Machine-learning estimates, not calculations

## Sr(001)/V-terminated V3Si(001) (A15 structure) stack
ML-r²SCAN+rVV10 results
remark: this method has passed no lab check, and failed one on pairs that react
work of separation (WoS): 1.77 J m-2

## film of Pt2Si(112) [I4/mmm] on NdRhO3(100) [Pnma]
ML-r²SCAN+rVV10 results
remark: this method failed a lab check: work of separation
work of interfacial separation: 2.16 J m-2

## film of TiB2(10-11) [P6/mmm] on BaNbO3(110) [Pm-3m]
ML-r²SCAN+rVV10 results
work of interfacial separation: 1.93 J m-2

## CuPd(110) on V-ended SrVO3(001) (cubic perovskite structure)
ML-r²SCAN+rVV10 results
remark: this method has passed no lab check, and failed one on pairs that react
work of separation (WoS): 1.47 J m-2

## film of Tb(0001) [P6_3/mmc] on BN(0001) [P6_3/mmc]
ML-r²SCAN+rVV10 results
remark: this method failed a lab check: work of separation
work of interfacial separation: 0.71 J m-2

## film of SrCaGe(001) [Pnma] on CaBr2(100) [Pnnm]
ML-r²SCAN+rVV10 results
work of interfacial separation: 0.55 J m-2

## film of Ti5Al2C3(0001) [R-3m] on CuRhO2(11-20) [R-3m]
ML-r²SCAN+rVV10 results
remark: this method failed a lab check: work of separation
work of interfacial separation: 5.02 J m-2

## film of SrTl(100) [Pm-3m] on WB(112) [I4_1/amd]
ML-r²SCAN+rVV10 results
work of interfacial separation: 2.2 J m-2

## film of Ir(111) [Fm-3m] on LaPd3(111) [Pm-3m]
ML-r²SCAN+rVV10 results
work of interfacial separation: 3.45 J m-2

## P4/mbm Ta3B2(100) on I41/a CaMoO4(112)
ML-r²SCAN+rVV10 results
remark: this method failed a lab check: work of separation
work of interfacial separation: 1.93 J m-2

## Im-3m Fe(100) on Ibam SiSe2(010)
ML-r²SCAN+rVV10 results
remark: this method failed a lab check: work of separation
work of interfacial separation: 1.88 J m-2

## film of NdPt2(100) [Fd-3m] on ScRh3(100) [Pm-3m]
ML-r²SCAN+rVV10 results
work of interfacial separation: 4.07 J m-2

## film of Ni3C(01-12) [R-3c] on LaPd3(111) [Pm-3m]
ML-r²SCAN+rVV10 results
work of interfacial separation: 3.32 J m-2

## film of ZrB2(10-11) [P6/mmm] on Ta5N6(0001) [P6_3/mcm]
ML-r²SCAN+rVV10 results
work of interfacial separation: 3.14 J m-2

## film of Rh(100) [Fm-3m] on Ru2B3(10-12) [P6_3/mmc]
ML-r²SCAN+rVV10 results
work of interfacial separation: 4.89 J m-2

## film of VN(100) [Fm-3m] on PdTe(0001) [P6_3/mmc]
ML-r²SCAN+rVV10 results
work of interfacial separation: 1.49 J m-2